Neural-network predictions for possibly hypothetical materials:

formula & space group & method & remark & top zone-centre optical mode [cm-1] \\
\hline
BiO$_{9}$RhS$_{2}$Se & Cmmm & ML-r²SCAN+rVV10 & without LO-TO splitting & 1155 \\
HoOSbTe$_{2}$ & C2/m & ML-HSE06+D3 & without LO-TO splitting & 525 \\
K4(CO3)2·3H2O & C2/c & ML-r²SCAN+rVV10 & without LO-TO splitting & 3366 \\
La6Hf2SiO15 & P-1 & ML-r²SCAN & without LO-TO splitting & 894 \\
GdInO$_{6}$W & Pna2$_{1}$ & ML-r²SCAN & without LO-TO splitting & 851 \\
LaRhPdGa2 & P4/nmm & ML-r²SCAN & without LO-TO splitting & 226 \\
AuYZn & P$\bar{6}$2m & ML-r²SCAN & without LO-TO splitting & 175 \\
O$_{6}$SbSnY & P$\bar{3}$1c & ML-r²SCAN & without LO-TO splitting & 701 \\
Fe$_{2}$O$_{8}$Rb$_{2}$SmTa & P4/mmm & ML-r²SCAN & without LO-TO splitting & 799 \\
ordered ZnTe$_{0.25}$Se$_{0.5}$S$_{0.25}$ & I$\bar{4}$2m & ML-r²SCAN & without LO-TO splitting & 285 \\
C$_{5}$N$_{6}$NaTa & I$\bar{4}$2d & ML-r²SCANh & without LO-TO splitting & 2364 \\
Ga$_{2}$PtSSe$_{3}$ & P1 & ML-r²SCAN+rVV10 & without LO-TO splitting & 345 \\
Ca$_{2}$CoRh$_{8}$ & P4/mmm & ML-r²SCAN & without LO-TO splitting & 266 \\
K$_{2}$O$_{3}$Sn$_{2}$ & Amm2 & ML-r²SCAN & without LO-TO splitting & 654 \\
Ba$_{2}$IrO$_{38}$Sn$_{15}$Ti$_{2}$ & R3 & ML-r²SCAN & without LO-TO splitting & 760 \\
SbO(BF4) & P21 & ML-r²SCAN & without LO-TO splitting & 1276 \\
Cr$_{3}$InO$_{16}$V$_{4}$ & R3 & ML-r²SCAN+U & without LO-TO splitting & 914 \\
B$_{3}$Cr$_{6}$Hf$_{6}$N$_{11}$ & Pmma & ML-r²SCAN & without LO-TO splitting & 928 \\
O$_{5}$Sc$_{2}$Sr$_{3}$Te & P4/mmm & ML-r²SCAN & without LO-TO splitting & 758 \\
Cs7Cd3SbSe9 & Pbam & ML-r²SCAN+rVV10 & without LO-TO splitting & 234 \\
Ba$_{12}$Cr$_{8}$Mg$_{3}$Mn$_{9}$O$_{48}$ & P$\bar{1}$ & ML-r²SCAN+U & without LO-TO splitting & 804 \\
Gd$_{2}$O$_{13}$Si$_{3}$SrY$_{2}$ & P6$_{3}$ & ML-r²SCAN & without LO-TO splitting & 1016 \\
IrRhSb$_{2}$Se$_{2}$ & Pca2$_{1}$ & ML-r²SCAN & without LO-TO splitting & 257 \\
trigonal KCu$_2$PSe$_4$ & P3$_1$21 & ML-r²SCAN+rVV10 & without LO-TO splitting & 416 \\
CH5BN2S & Pnma & ML-r²SCAN+rVV10 & without LO-TO splitting & 3620 \\
InOY & P4/nmm & ML-r²SCAN & without LO-TO splitting & 488 \\
FeMg$_{2}$O$_{6}$Rh & R3 & ML-r²SCAN+U & without LO-TO splitting & 657 \\
IO$_{7}$Rh$_{3}$V$_{2}$ & Pmmn & ML-r²SCAN+U+rVV10 & without LO-TO splitting & 727 \\
Co$_{2}$Cu$_{3}$LiS$_{6}$ & P6$_{3}$/mcm & ML-r²SCAN+U & without LO-TO splitting & 429 \\
AcGaO$_{6}$SrTi & F$\bar{4}$3m & ML-PBE0 & without LO-TO splitting & 797 \\
Hf15TiO9N15 & R3 & ML-r²SCAN & without LO-TO splitting & 797 \\
CdCu2SnSe4 & P3121 & ML-r²SCAN+rVV10 & without LO-TO splitting & 233 \\